These calculated values have been blurred a little, so none is exact

monoclinic HfO$_2$ (space group P2$_1$/c, no. 14), fluorine-barium pair (F$_{\mathrm{i}}$–Ba$_{\mathrm{Hf}}$) by approximate HSE06 (remark: Ba_Hf–F_i can rearrange into a lower defect; the host may rearrange around Ba_Hf(0); the host may rearrange around F_i(0); F_i can rearrange into a lower defect) → binding energy of the complex for neutral defects (positive = bound) 1.21 eV
beta-Ga$_2$O$_3$, zirconium-titanium pair (Zr$_{\mathrm{Ga}}$–Ti$_{\mathrm{Ga}}$) by approximate HSE06 → binding energy of the complex for (Ti$_{\mathrm{Ga}}$-Zr$_{\mathrm{Ga}}$)$^{2+}$ formed from Ti$_{\mathrm{Ga}}^{1+}$ + Zr$_{\mathrm{Ga}}^{1+}$ (positive = bound) -0.18 eV
4H-SiC, scandium-fluorine pair (Sc$_{\mathrm{Si}}$–F$_{\mathrm{C}}$) by approximate HSE06 → charge-state transition level (1+/2+) referenced to the VBM 1.67 eV
wurtzite ZnO, tin-fluorine pair (Sn$_{\mathrm{Zn}}$–F$_{\mathrm{O}}$) by approximate HSE06 → charge-state transition level (1+/3+) referenced to the VBM 1.14 eV
beta-Si$_3$N$_4$, silicon-hafnium pair (Si$_{\mathrm{N}}$–Hf$_{\mathrm{Si}}$) by approximate HSE06 → binding energy of the complex for neutral defects (positive = bound) 0.6 eV
diamond cubic Si, nickel-tin pair (Ni$_{\mathrm{i}}$–Sn$_{\mathrm{Si}}$) by approximate HSE06 (remark: Sn_Si–Ni_i(0) is lower with its parts further apart) → binding energy of the complex for neutral defects (positive = bound) -0.46 eV
wurtzite AlN, vacancy-magnesium pair (Vac$_{\mathrm{N}}$–Mg$_{\mathrm{Al}}$) by approximate HSE06 → binding energy of the complex for (Mg$_{\mathrm{Al}}$-Vac$_{\mathrm{N}}$)$^{2-}$ formed from Mg$_{\mathrm{Al}}^{1-}$ + Vac$_{\mathrm{N}}^{1-}$ (positive = bound) -0.16 eV
h-BN (space group P63/mmc), Al on B's site next to C on N's site by approximate HSE06 → binding energy of the complex for (Al$_{\mathrm{B}}$-C$_{\mathrm{N}}$)$^{1-}$ formed from Al$_{\mathrm{B}}^{0}$ + C$_{\mathrm{N}}^{1-}$ (positive = bound) -0.4 eV